Predictions of a model fitted to DFT:

Q: What does ML-r²SCAN+U and HSE06 give for Ca2TiO4 [I41/acd, no. 142]?
A: The static dielectric constant is 48.0.

Q: What does ML-DFT (r2SCAN) give for neutral V_{Zn} in Fe2ZnSi [P4/mmm, no. 123] (zinc chemical potential at its upper limit)?
A: The formation energy is 1.05 eV.

Task: estimate the ML-DFT (r2SCAN) result for Y2Cr2GaCu4Ge4 [P-4m2, no. 115].
Answer: bulk modulus 106 GPa

Task: estimate the ML-r²SCAN+rVV10 with HSE06 band edges result for P-3m1 ZrTe2(0001) on Fd-3m C(100) (remark: this method failed a lab check).
Answer: electron barrier 3.93 eV

Task: estimate the ML-r²SCAN with hybrid band edges result for an a-YO1.09N0.27/GaAs gate stack (remark: a learned potential made the glass; this method failed a lab check).
Answer: electron barrier 1.31 eV

Q: What does ML-DFT (r2SCAN) give for the (111) surface of K3La8Si7Se9 [Cm]?
A: The surface energy is 0.48 J/m2.

Q: What does ML-HSE06 + spin-orbit coupling give for Al0.5Ga0.5Sb/In0.625Al0.25Ga0.125As on In0.625Al0.375As(001) (remark: this method failed a lab check)?
A: The electron barrier from the first layer into the second is -0.80 eV.

Task: estimate the ML-r²SCAN+rVV10 with HSE06 band edges result for CaF2(111) on a Mg4Nb2O9(0001) substrate, lattice match 2.
Answer: valence offset (film less substrate) -2.75 eV

Task: estimate the ML-hybrid DFT (HSE06) result for Lu2S3 [Ia-3, no. 206].
Answer: electronic permittivity 5.28

Q: What does ML-r²SCAN+rVV10 give for Ir2WO7 [R-3m, no. 166]?
A: The estimated band gap is 0.00 eV.

Q: What does ML-r²SCAN+rVV10 give for the (100) Ta6GeBi surface [P4/nmm, no. 129]?
A: The work function is 4.09 eV.

Q: What does an ML model of a dielectric-dependent hybrid + spin-orbit coupling give for the SrTiO3/Ba0.5Ca0.5Hf0.25Sn0.75O3 interface, strained to LaAlO3 (001) (remark: this method failed a lab check)?
A: The electron barrier from the first layer into the second is 1.15 eV.

Task: estimate the ML-r²SCAN+rVV10 result for ZrSiTaHfOx glass (Zr:Si:Ta:Hf = 56:31:7:6) (remark: a learned potential made the glass).
Answer: formation energy -3.38 eV/atom

Q: What does ML-DFT (r2SCAN) give for crystalline Pt3Mo on amorphous HfO2 (remark: a learned potential made the glass; this method failed a lab check)?
A: The effective work function is 4.87 eV.

Q: What does ML-DFT (r2SCAN) give for SiMgScOx glass (Si:Mg:Sc = 69:19:12) (remark: a learned potential made the glass)?
A: The formation energy is -3.00 eV/atom.

Task: estimate the ML-DFT (r2SCAN) result for Rh and Sb on each other's sites in YRh5Sb2 [Immm] (charge: 0).
Answer: energy to exchange two nearby atoms 2.17 eV